Values estimated by a neural network for known or invented materials (not first-principles results):

HgZnCoNi (space group No. 216) was studied in ML-DFT-r2SCAN, where its states at Fermi level with spin-orbit coupling equals 0.366 per eV per atom.
Within ML-DFT-r2SCAN, Pt₄NiSc₅ (space group No. 123) is found to have a states at Fermi level with spin-orbit coupling of 0.559 per eV per atom.